Estimates from a network trained on simulations for materials that may not exist.

[ML-r²SCAN] SrScRh4 [F-43m, #216]: unscreened plasma frequency = 4.56 eV